# Output of a DFT surrogate for possibly hypothetical materials (not calculations)

melt-quenched amorphous Ga₀.₈₇Zn₀.₀₈Ge₀.₀₅O₁.₄₈₅ | ML-r²SCAN (remark: a learned potential made the glass) | static k value 11
melt-quenched amorphous B₆₁H₁₅Sc₂₄ (1.436 g/cc) | ML-r²SCAN (remark: a learned potential made the glass) | static k value 11
melt-quenched amorphous Ge₁₈Se₂₄Si₃Te₅₅ | ML-r²SCAN (remark: a learned potential made the glass) | static k value 18
melt-quenched amorphous Y₀.₄₆La₀.₃₄Al₀.₂O₁.₅ | ML-r²SCAN (remark: a learned potential made the glass) | static k value 19
melt-quenched amorphous SiMgOxNy (Si:Mg = 68:32, O:N = 78:22) | ML-r²SCAN (remark: a learned potential made the glass) | static k value 7.0
melt-quenched amorphous SiYGaPOxNy (Si:Y:Ga:P = 60:17:16:7, O:N = 80:20) | ML-r²SCAN (remark: a learned potential made the glass) | static k value 8
amorphous Ge21Se48S25Te6 | ML-r²SCAN (remark: a learned potential made the glass) | static k value 8
melt-quenched amorphous SiAlOxNy (Si:Al = 66:34, O:N = 52:48) | ML-r²SCAN (remark: a learned potential made the glass) | static k value 8
melt-quenched amorphous Si₀.₇₆Ge₀.₂₄O₂ | ML-r²SCAN (remark: a learned potential made the glass) | static k value 4.2
melt-quenched amorphous Al₀.₃₉Zr₀.₃₆W₀.₂₅O₂.₀₅₅ | ML-r²SCAN (remark: a learned potential made the glass) | static k value 13
amorphous B46S44Ti10 oxide | ML-r²SCAN (remark: a learned potential made the glass) | static k value 6.1
melt-quenched amorphous B₀.₇₈Nb₀.₂₂O₁.₇₂ | ML-r²SCAN (remark: a learned potential made the glass) | static k value 6.6
amorphous Sb42S58 | ML-r²SCAN (remark: a learned potential made the glass) | static k value 20
melt-quenched amorphous NaHfOxNy (Na:Hf = 93:7, O:N = 16:84) | ML-r²SCAN (remark: a learned potential made the glass) | static k value 11
melt-quenched amorphous SrHfScSiOxNy (Sr:Hf:Sc:Si = 34:29:22:15, O:N = 81:19) | ML-r²SCAN (remark: a learned potential made the glass) | static k value 15
melt-quenched amorphous Ge₄Se₉₃Te₃ | ML-r²SCAN (remark: a learned potential made the glass) | static k value 9
melt-quenched amorphous S₁₅Sb₇₁Te₁₄ | ML-r²SCAN (remark: a learned potential made the glass) | static k value 42
melt-quenched amorphous HfYZrOxNy (Hf:Y:Zr = 42:30:28, O:N = 82:18) | ML-r²SCAN (remark: a learned potential made the glass) | static k value 22
melt-quenched amorphous As₄₂Se₅₃Te₅ | ML-r²SCAN (remark: a learned potential made the glass) | static k value 12
melt-quenched amorphous Si₀.₇₂Al₀.₂₂Zr₀.₀₆O₁.₈₉ | ML-r²SCAN (remark: a learned potential made the glass) | static k value 4.8
melt-quenched amorphous S₁₃Sb₃Se₈₄ | ML-r²SCAN (remark: a learned potential made the glass) | static k value 8
amorphous Ni87Sc13 oxide | ML-r²SCAN (remark: a learned potential made the glass) | static k value 13
amorphous Sn59Zn30Ga11 oxide | ML-r²SCAN (remark: a learned potential made the glass) | static k value 14
amorphous Zn88Hf12 oxide | ML-r²SCAN (remark: a learned potential made the glass) | static k value 14